ordered AlSb₀.₁₂₅As₀.₈₇₅ in F4̄3m, #216, T/K = 300 by ML-r2SCAN meta-GGA -> heat capacity at constant volume (Cv) 1.55 MJ/(m³ K)
ordered Ba₀.₈Sr₁.₂CaTeO₆ in P1, #1, T/K = 300 by ML-r2SCAN meta-GGA -> heat capacity at constant volume (Cv) 2.31 MJ/(m³ K)
Sr8SmPbF25 in P-62m, at 300 K by ML-r2SCAN meta-GGA -> heat capacity at constant volume (Cv) 2.63 MJ/(m³ K)
Ba₁₂Po₂TeP₆ in P1, #1, T/K = 300 by ML-r²SCAN+rVV10 -> heat capacity at constant volume (Cv) 1.03 MJ/(m³ K)